Learned estimates of DFT results for real and hypothetical materials.

scandium indium telluride Sc10In3Te3 (P-62m) by ML-r2SCAN+rVV10 -> G-modulus 47.4 GPa
Ag (001) deposited on NbO (110) (niobium monoxide structure) by ML-r2SCAN+rVV10 (remark: this method failed a lab check) -> work of interfacial separation per unit area 2.07 J/m^2
Fm-3m NdSe(100) on R-3m Sb(0001) by ML-r2SCAN+rVV10 (remark: this method failed a lab check) -> interface separation energy 0.86 J/m^2
C17H19ClO (P-1) by ML-r2SCAN+rVV10 -> estimated E_gap 3.39 eV
Na24Er7YBr48 (P-1) by ML-HSE06 -> electronic contribution to the dielectric constant 2.95
BN (P63/mmc), substitutional Mg impurity at the B site (Mg_B) by ML-r2SCAN+rVV10 with HSE06 band edges (remark: further charges may be stable) -> acceptor ionization energy (0/1-) 1.74 eV
RbDyO2 (0001) grown on B (10-11) by ML-r2SCAN+rVV10 with HSE06 band edges (remark: 4f levels left out) -> valence-band offset (RbDyO2 minus B) 0.13 eV
Zn4Si3GeAs6P2 (C2/c) by ML-DD-RSH-CAM with spin-orbit coupling -> estimated E_gap 1.32 eV
lanthanum copper palladium sulfide La2CuPd5S8 (Pmmm), (001)-oriented surface by an ML model of the study of adsorption in HSE06 (starting from r2SCAN's structures) -> HSE06 adsorption energy of NH3 -1.05 eV
plutonium antimonide Pu3Sb4 (I-43d) by ML-HSE06 -> enthalpy of formation -0.89 eV atom⁻¹
InxAl1−xN (x = 0.0625)/AlxGa1−xN (x = 0.5625) heterojunction, strained to AlN (0001) by ML-HSE06+SOC (remark: this method failed a lab check) -> conduction-band offset (Al0.5625Ga0.4375N minus In0.0625Al0.9375N) -0.27 eV
MgHg3In2 intermetallic (P-6m2) by ML-r2SCAN -> G-modulus 7.0 GPa
β-AlGaO3/β-Al0.25In0.25Ga1.5O3 heterojunction, strained to β-AlIn0.5Ga0.5O3 (010) by an ML model of a dielectric-dependent hybrid+SOC (remark: this method failed a lab check) -> valence-band offset (β-AlGaO3 minus β-Al0.25In0.25Ga1.5O3) -0.01 eV
potassium copper sulfide KCuS (Pnma), pair of S_Cu and Cu_S antisite defects, charge: 0 by ML-r2SCAN+rVV10 -> swap energy ΔE_swap for two nearby atoms 2.81 eV
Tl2Ca2Te3 (R-3m) by ML-r2SCAN+rVV10 -> estimated E_gap 1.27 eV
lanthanum cerium molybdenum oxide LaCeMo2O8 (I-4), substitutional Sc impurity at the Ce site (Sc_Ce) by ML-r2SCAN with HSE06 band edges (remark: further charges may be stable) -> acceptor ionization energy (0/1-) 1.78 eV